Estimates from a network trained on simulations (not first-principles results).

[ML-r2SCAN with HSE06 band edges] BaBr2·2H2O (C2/c), O vacancy, in the growth that favours it most (remark: further charges may be stable): defect formation energy E^f for a mid-gap Fermi level = 1.7 eV
[ML-r2SCAN with HSE06 band edges] calcium orthogermanate (Ca2GeO4) (#70), Cr substitutional on Ge (CrGe), growth conditions most conducive to defect formation (remark: further charges may be stable): defect formation energy E^f for a mid-gap Fermi level = 0.2 eV
[ML-r2SCAN+rVV10 with HSE06 band edges] At3 Li3 Nb1 S2 (#81), Cr substitutional on Nb (CrNb), growth conditions most conducive to defect formation (remark: further charges may be stable): defect formation energy E^f for a mid-gap Fermi level = 1.1 eV
[ML-r2SCAN with HSE06 band edges] zinc germanium arsenide (ZnGeAs2) (#122), Ge interstitial (Ge(i)), growth conditions most conducive to defect formation (remark: further charges may be stable): defect formation energy E^f for a mid-gap Fermi level = 3.5 eV
[ML-r2SCAN with HSE06 band edges] Ba1 Cu2 Ge1 S4 (#154), antisite Cu on the Ba sublattice (CuBa), growth conditions most conducive to defect formation (remark: further charges may be stable): defect formation energy E^f for a mid-gap Fermi level = 1.3 eV
[an ML model of the study of a defect (r2SCAN+rVV10, against HSE06's band edges)] Al1 Ga1 Mg1 Te4 (#72), H interstitial (H(i)) (remark: further charges may be stable): defect formation energy at mid-gap under the most favorable growth conditions = 1.4 eV
[ML-r2SCAN with HSE06 band edges] Al2 Ga4 O12 Sr3 (#1), Sr interstitial (Sr(i)), growth conditions most conducive to defect formation (remark: further charges may be stable): defect formation energy E^f for a mid-gap Fermi level = 0.3 eV
[ML-r2SCAN+rVV10 with HSE06 band edges] AuGeP (R3m), Nd incorporated on the Au sublattice, under the most favorable growth conditions for the defect (remark: further charges may be stable): defect formation energy E^f for a mid-gap Fermi level = 3.2 eV